# Neural-network predictions for materials that may not exist

Q: What does ML-DFT-HSE06 give for the (110) surface of Y2Si2O7 (space group C2/m) (from the bulk band edges)?
A: The ionization potential (IP) is 7.81 eV.

Task: estimate the ML-DFT-r2SCAN result for NaZnAl2N3 (space group Pnc2).
Answer: mean κ_lat at 300 K with no phonon–isotope scattering (r2SCAN phonon BTE) 14.1 W/(m·K)

Q: What does ML-DFT-HSE06 give for CaTiV2Se2O12(001) surface (space group P-1) (from the bulk band edges)?
A: The ionization potential (IP) is 7.88 eV.

Q: What does ML-DFT-r2SCAN give for Sr12WV7Y32 (space group P1)?
A: The predicted band gap is 0.00 eV.